Estimated by a model fitted to DFT

Compound	Method	Remark	Work of separation [J/m2]
pyrochlore Ca2Ta2O7(110)/orthorhombic BaMgF4(010) stack	ML-estimated r²SCAN+rVV10	-	0.51
orthorhombic PbO(100)/tetragonal Ca4As2O(101) stack	ML-estimated r²SCAN+rVV10	-	0.57
tetragonal FeNi(001)/c-BN(110) stack	ML-estimated r²SCAN+rVV10	this method failed a lab check: work of separation	3.32
I41/amd ZrSiO4(110) on P42/mnm NiF2(100)	ML-estimated r²SCAN+rVV10	-	2.14
tetragonal PdHg(101)/rhombohedral TlSbTe2(11-20) stack	ML-estimated r²SCAN+rVV10	this method failed a lab check: work of separation	0.92
Sn(100) in contact with V2O5(001)	ML-estimated r²SCAN+rVV10	this method failed a lab check: a work of adhesion's change between two substrates	0.65
Ti(0001) in contact with MoSi2(110)	ML-estimated r²SCAN+rVV10	this method has passed no lab check, and failed one on pairs that react	4.61
I41md NbAs(001) on P21/c ZnAs2(100)	ML-estimated r²SCAN+rVV10	this method failed a lab check: work of separation	2.03
cubic LaSb(100)/tetragonal MnF2(100) stack	ML-estimated r²SCAN+rVV10	this method failed a lab check: work of separation	0.86
cubic TiC(100)/orthorhombic GaO2H(100) stack	ML-estimated r²SCAN+rVV10	this method failed a lab check: work of separation	0.88
tetragonal Sn(110)/tetragonal WSi2(110) stack	ML-estimated r²SCAN+rVV10	-	1.88
hexagonal NbB2(11-20)/rhombohedral RbPrSe2(10-11) stack	ML-estimated r²SCAN+rVV10	this method failed a lab check: work of separation	0.8
P6422 TaSi2(0001) on P63/mmc Zr2N2S(0001)	ML-estimated r²SCAN+rVV10	this method failed a lab check: work of separation	2.11
hexagonal ZrNi3(10-10)/fcc Ag(111) stack	ML-estimated r²SCAN+rVV10	-	2.96
tetragonal CdGeAs2(110)/rhombohedral TlBiS2(10-14) stack	ML-estimated r²SCAN+rVV10	-	0.65
rhombohedral NaScO2(10-14)/SiO2(001) [P4_12_12] stack	ML-estimated r²SCAN+rVV10	-	1.61
Pm-3m MgPd(110) on R-3m YOF(0001)	ML-estimated r²SCAN+rVV10	this method failed a lab check: work of separation	0.6
Ba(110) in contact with Sr2TiO4(001)	ML-estimated r²SCAN+rVV10	this method failed a lab check: a work of adhesion's change between two substrates	0.69
Fd-3m LaPt2(110) on R-3m Bi3Se4(0001)	ML-estimated r²SCAN+rVV10	-	1.8
tetragonal Ta2B(001)/cubic Fe(110) stack	ML-estimated r²SCAN+rVV10	-	5.2
I-42m Cu2CdSnTe4(001) on Cmce Ba5Sb4(201)	ML-estimated r²SCAN+rVV10	-	0.96
rhombohedral Al2O3(0001)/rhombohedral TlBiS2(0001) stack	ML-estimated r²SCAN+rVV10	-	0.56
TaN(10-10) [P-6m2]/hexagonal Mo2GaC(10-12) stack	ML-estimated r²SCAN+rVV10	-	2.56
cubic HfW2(100)/hexagonal NbN(10-10) stack	ML-estimated r²SCAN+rVV10	-	3.5
Cmcm Y3Ge4(001) on P-6m2 InSe(0001)	ML-estimated r²SCAN+rVV10	this method failed a lab check: work of separation	0.72
hexagonal FeSn(10-10)/cubic TiN(100) stack	ML-estimated r²SCAN+rVV10	-	1.22
orthorhombic BaBr2(001)/α-SnWO4(010) stack	ML-estimated r²SCAN+rVV10	-	0.25
orthorhombic Pd2B(010)/monoclinic Ni3Sn4(100) stack	ML-estimated r²SCAN+rVV10	-	2.82
cubic LaH2(110)/cubic V3Sb(110) stack	ML-estimated r²SCAN+rVV10	-	2.51
B20 PdGa(100)/cubic Cs2TeBr6(100) stack	ML-estimated r²SCAN+rVV10	this method failed a lab check: work of separation	0.28
fcc Th(100)/tetragonal AlGaAs2(100) [zincblende (110)] stack	ML-estimated r²SCAN+rVV10	this method failed a lab check: work of separation	2
tetragonal TiAl(110)/tetragonal W2B(211) stack	ML-estimated r²SCAN+rVV10	-	4.39